RhNbO4 (P2/c) by ML-r²SCAN and r²SCAN+rVV10 => total (electronic + ionic) dielectric constant 22.7
LiMg9Ga3Ag2 (P63/mmc), Ag and Mg on each other's sites, charge: 0 by ML-r2SCAN => formation energy of a pair of neighbouring anti-site defects 0.35 eV
Hf$_2$ScTa$_6$Ti$_2$Ru$_3$ (Pmm2) by ML-r2SCAN => enthalpy of formation -0.27 eV/atom
BiCoO(PO$_4$) (P2$_1$/c) by ML-r²SCAN+U => K$_0$ 87 GPa
La$_3$Sc$_3$O$_{10}$ (I4cm) by ML-r2SCAN => total (electronic + ionic) dielectric constant 31.6
Ti$_2$V$_2$Cu$_3$IrO$_{13}$ (Cmc2$_1$), (001) surface by ML-r2SCAN => IP 5.68 eV
Bi3TaO7 (Cmcm), carriers: both by ML-HSE06 with spin-orbit coupling where it matters, over all directions => effective mass of electrons 0.67 m_e
LaB$_8$Rh$_8$S (P6$_3$/mmc) by ML-r2SCAN => enthalpy of formation -0.55 eV/atom
crystalline Zr$_3$AlN$_4$/a-Al$_2$O$_3$ gate stack by ML-r2SCAN (remark: a learned potential made the glass) => W$_{sep}$ (unrelaxed) 1.90 J m⁻²
potassium lutetium sulfide (0001) grown on copper aluminum disulfide (110) by ML-r²SCAN+rVV10 with HSE06 band edges => valence-band edge of KLuS$_2$ above that of CuAlS$_2$ 2.34 eV
CsGaB$_2$ (Pna2$_1$), Cs–Ga exchange defect, charge: 0 by ML-r2SCAN => formation energy of a pair of neighbouring anti-site defects 4.39 eV
indium monosulfide (010)/RbLaSe$_2$(10$\bar{1}$1) by ML-r²SCAN+rVV10 (remark: this method failed a lab check) => separation work 0.57 J m⁻²